All results below come from a machine-learned surrogate that estimates what the named method would give; none is a calculation or measurement. Some random noise has been added.

If you need the dopant segregation energy (best interface site relative to the semiconductor interior, negative if the interface is preferred) for the PtGe/Si (100) interface with a substitutional Ge atom (remark: an idealized interface), estimated r2SCAN gives about -0.5 eV.
Applied to Be on Ge's site next to interstitial O in diamond-cubic Ge (Fd-3m), estimated HSE06 gives the complex binding energy for neutral defects (positive if bound) as 1.1 eV.
Estimated HSE06 | selenium replacing germanium adjacent to aluminum replacing germanium in zincblende SiGe (atomically ordered alloy) | association energy (> 0 is attractive) for neutral pair from neutral constituents | 1.2 eV
In this work, the solute segregation energy (energy with the dopant at its preferred interface site less that with it in the semiconductor) for Se occupying one Si site at the interface of V3Ge on Si (110) (remark: an idealized interface) at the estimated r2SCAN level is -1.75 eV.
Method: estimated HSE06; property: total cluster binding energy; structure: a monovacancy with two Bi and two Mg substituted in its first shell in diamond-cubic Ge (remark: all defects neutral); value: about 5.6 eV.
Note on the Pd (111)/β-silicon nitride-structured Si3N4 (10-10) interface after the addition of 0.50 ML of C (remark: this method failed its lab check): work of adhesion (energy per area to part the interface into relaxed surfaces, leaving the impurity where the energy is lower) with estimated r2SCAN+rVV10 is about 2.2 J/m2.
Q: What is the estimated HSE06 E$_b$ (isolated defects minus complex) for neutral defects for Be on Hf's site next to interstitial Cu in monoclinic HfO2 (P21/c)? A: about 5.64 eV.
According to estimated r2SCAN, the relaxed film-substrate work of separation for Rh (001) on ThO2 (111) with a sheet density of 5.5e14 Ti atoms per cm² where the two meet (remark: not checked against measurements) equals 1.39 J/m2.
